{"compound": "Ba3NiTa2O9 (barium nickel tantalate)", "space_group": "P-3m1, no. 164", "method": "ML-r²SCAN+U and HSE06", "optical birefringence": 0.012}
{"compound": "NdSmVPO8", "space_group": "P21/c", "method": "ML-DFT (r2SCAN)", "optical birefringence": 0.065}